Estimates for ideal, clean interfaces

Pm-3m ZrIr3(100) on F-43m GaSb(100); ML-r²SCAN+rVV10 (remark: this method failed a lab check: work of separation); work of separation 3.3 J/m^2